Estimates, from a fitted model

# ML-estimated ionization energy [electron volts]; ML-estimated low-frequency dielectric constant; ML-estimated shear modulus μ [GPa]; ML-estimated forbidden gap [eV]; ML-estimated highest phonon frequency [cm^-1]
cadmium zirconate is 6.9, 19.8, 62, 4.31, 653
HfMn2O9 is 9.4, 11.8, 21.9, 1.71, 997
SrMgSF is 4.9, 10.9, 35.9, 2.76, 349
SePt (P-6m2) is 6.0, 15.0, 28.8, 0.72, 267
Ba0.97La0.03ZrO3 is 6.0, 49.5, 98, 4.96, 591
Zn1.1Sn0.9N2 is 5.7, 12.2, 72, 1.41, 676
Na6SnCBr3N is 4.3, 8.8, 12.0, 2.30, 1063
CdSr2F2BrN3 is 6.1, 10.1, 21.1, 3.35, 1278